Estimated by a model fitted to DFT

Fd-3m LaRh2(111) on top of Pa-3 SrN2O6(111) / surrogate r2SCAN+rVV10 (remark: this method failed a lab check: work of separation) / work of separation (WoS): 0.97 J/m2
Cmcm BaPd(010) on top of I4/m Nb21S8(110) / surrogate r2SCAN+rVV10 / work of separation (WoS): 1.77 J/m2
P6/mmm MgB2(10-11) on top of P6_3/mmc Ti(10-10) / surrogate r2SCAN+rVV10 / work of separation (WoS): 3.94 J/m2
P2_1/m Pt6Si5(001) on top of P4_2/mbc PdSe(100) / surrogate r2SCAN+rVV10 (remark: this method failed a lab check: work of separation) / work of separation (WoS): 2.02 J/m2
Fm-3m Co(111) on top of Pmc2_1 AlInN2(110) [wurtzite (10-10)] / surrogate r2SCAN+rVV10 (remark: this method failed a lab check: work of separation) / work of separation (WoS): 2.08 J/m2
R-3m Sb(01-15) on top of I4/mmm Gd2BiO2(101) / surrogate r2SCAN+rVV10 / work of separation (WoS): 0.5 J/m2
P-62m TaN(11-20) on top of I-42d CuAlSe2(101) / surrogate r2SCAN+rVV10 (remark: this method failed a lab check: work of separation) / work of separation (WoS): 0.9 J/m2
Im-3m Nb(100) on F-43m BN(110) / surrogate r2SCAN+rVV10 (remark: this method failed a lab check: work of separation) / work of separation (WoS): 2.44 J/m2
I41md NbP(101) on R-3m PtTe(0001) / surrogate r2SCAN+rVV10 / work of separation (WoS): 1.14 J/m2
Pm-3m TaIr3(110) on top of Cc Ga2Se3(010) / surrogate r2SCAN+rVV10 (remark: this method failed a lab check: work of separation) / work of separation (WoS): 2.57 J/m2
Fm-3m Ca(111) on top of Fm-3m Pt(100) / surrogate r2SCAN+rVV10 / work of separation (WoS): 4.08 J/m2
Pm-3m ZrRh3(111) on top of I4/mcm Ta2Ni(110) / surrogate r2SCAN+rVV10 / work of separation (WoS): 5.53 J/m2
P6_222 TaGe2(10-11) on top of I4/mcm CuAl2(110) / surrogate r2SCAN+rVV10 / work of separation (WoS): 2.49 J/m2
P2_13 CoSi(111) on top of Fm-3m SnTe(100) / surrogate r2SCAN+rVV10 (remark: this method failed a lab check: work of separation) / work of separation (WoS): 1.94 J/m2
Ni(111) on CaSnO3(001) (orthorhombic perovskite structure) / surrogate r2SCAN+rVV10 (remark: this method failed a lab check: a work of adhesion's change between two substrates) / interfacial cleavage energy: 2.12 J/m2
Pm-3n Nb3Ge(111) on top of Fm-3m Pt(111) / surrogate r2SCAN+rVV10 / work of separation (WoS): 4.93 J/m2
I4/mmm Pt2Si(101) on Cmce CoGe2(110) / surrogate r2SCAN+rVV10 / work of separation (WoS): 2.69 J/m2
Fm-3m Pt(110) on P-6m2 ZrTe(11-20) / surrogate r2SCAN+rVV10 / work of separation (WoS): 3.88 J/m2
P4/mmm TaRu(101) on top of I4_1/amd WB(001) / surrogate r2SCAN+rVV10 / work of separation (WoS): 5.1 J/m2
P6_3/mmc Zr(10-11) on top of P6_3/mmc La(0001) / surrogate r2SCAN+rVV10 / work of separation (WoS): 2.38 J/m2
I4/mmm HfH2(101) on top of Fm-3m Na2Te(111) / surrogate r2SCAN+rVV10 (remark: this method failed a lab check: work of separation) / work of separation (WoS): 0.44 J/m2
P6_3mc CdBr2(0001) on top of Fm-3m HgF2(111) / surrogate r2SCAN+rVV10 / work of separation (WoS): 0.37 J/m2
Fm-3m PbTe(100) on top of Pm-3m BaSnO3(100) / surrogate r2SCAN+rVV10 / work of separation (WoS): 0.79 J/m2
Pm-3m RuAl(111) on top of C2/m TaSb2(10-1) / surrogate r2SCAN+rVV10 / work of separation (WoS): 3.43 J/m2
Cmcm ScGe(001) on P4/mmm MnPt(110) / surrogate r2SCAN+rVV10 / work of separation (WoS): 2.96 J/m2
Pm-3m ZrRu(100) on top of I-4 Ni3P(101) / surrogate r2SCAN+rVV10 / work of separation (WoS): 4.27 J/m2
Fm-3m LiCl(100) on top of Amm2 KNbO3(100) / surrogate r2SCAN+rVV10 / work of separation (WoS): 0.3 J/m2
Fm-3m NiSi2(110) on top of P4_2/mnm MoO2(101) / surrogate r2SCAN+rVV10 / work of separation (WoS): 1.79 J/m2
R-3m RbSmO2(10-14) on top of I4_1/amd TiO2(101) / surrogate r2SCAN+rVV10 / work of separation (WoS): 1.06 J/m2
P6_3/mmc Tb(10-11) on top of Pmc2_1 AlInN2(010) [wurtzite (10-10)] / surrogate r2SCAN+rVV10 (remark: this method failed a lab check: work of separation) / work of separation (WoS): 3.15 J/m2
Cmcm ZrSi2(010) on Fd-3m HfMo2(110) / surrogate r2SCAN+rVV10 / work of separation (WoS): 4.9 J/m2
Mg(0001) on TaB(111) (CrB structure) / surrogate r2SCAN+rVV10 (remark: this method has passed no lab check, and failed one on pairs that react) / interfacial cleavage energy: 2.54 J/m2